# Machine-learning estimates for real and hypothetical materials

- trigonal Mg3O(OH)4 in #164: ML-r2SCAN+rVV10 hole effective mass 3.17 mₑ
- triclinic SrAsO3F·2H2O in #2: ML-r2SCAN+U+rVV10 hole effective mass 15.3 mₑ
- monoclinic Ba3Y2UN6 in #12: ML-r²SCAN hole effective mass 0.96 mₑ
- S19H10O3 in P-1: ML-r2SCAN+rVV10 hole effective mass 6.4 mₑ
- KRh3S5 in C2/m: ML-r²SCAN hole effective mass 2.03 mₑ
- hexagonal K3Si6Ge5Te8As13 in #190: ML-r2SCAN+rVV10 hole effective mass 0.82 mₑ
- Sr3GeP4 in Pnma: ML-r2SCAN+rVV10 hole effective mass 0.66 mₑ
- Co2Mo3P3O15 in I4cm: ML-r²SCAN hole effective mass 10.1 mₑ
- monoclinic LuSc7S12 in #6: ML-r2SCAN+rVV10 hole effective mass 0.75 mₑ
- Ba2OCl2 in R3m: ML-r2SCAN, averaged at 300 K, over all directions mean hole effective mass mh* 9.3 mₑ
- triclinic Ca6Cd3Hg9GeO20 in #1: ML-r²SCAN hole effective mass 3.06 mₑ
- LiGaH5 in Pna21: ML-r2SCAN+rVV10 hole effective mass 1.71 mₑ